Approximate values from a learned model for real and hypothetical materials

| crystal | space group | system | method | remark | result |
|---|---|---|---|---|---|
| NaAlTiO₄ | Pmc2₁ | O monovacancy, in the growth that favours it most | ML-r2SCAN with HSE06 band edges | further charges may be stable | formation energy (E_F = E_g/2) -1.62 eV |
| a-Ga₂Zn₂O₅ deposited on Si | - | - | ML-r2SCAN with hybrid band edges | a learned potential made the glass; this method failed a lab check | electron barrier height -0.69 eV |